Estimates, from a fitted model

# ML-estimated formation enthalpy [eV/at.]; ML-estimated volume per atom V₀ [Å³/atom]; ML-estimated total thermal conductivity [W/(m K)]
PrZnInO₄ -2.53, 13.50, 4.74
Na₂Ga -0.06, 27.2, 27.0
Zn₃Sb₁.₉As₀.₁ -0.13, 23.8, 1.81
GeWO₄ -1.97, 10.74, 6.5
Bi₄O₅ -1.20, 17.20, 1.67
SbH₄BrO₄ -1.09, 12.31, 1.95
Lu3SbBr12 -1.65, 33.8, 0.61
BS₃ -0.40, 20.5, 5.2
AgSn -0.01, 22.2, 55
Sr₂ScN₂Cl (space group #62) -1.74, 19.22, 2.23
Na3AgF4 -2.50, 13.27, 2.91
Pd₂Gd -0.86, 18.41, 16.8
OTc -1.01, 10.91, 22.6
CaSi4 -0.22, 20.0, 17.9
V2NiSe6 -0.62, 19.50, 2.84
Ir₂B -0.13, 11.82, 27.2
Pr14Si19 (space group R-3c) -0.79, 22.5, 8.1
AgH₂NO₃ -0.41, 11.27, 0.83
CaPb₆O₂₀ -0.81, 14.96, 1.98
Al₃Sc₀.₇₉Ce₀.₂₁ -0.46, 18.24, 36.7
Ti₃Ni₅ -0.40, 12.74, 10.8
Pt₃S₂ -0.29, 16.74, 22.7
SmZn₄ -0.37, 18.39, 20.4
Ag2RuBr6 (space group C2/m) -0.46, 27.2, 0.65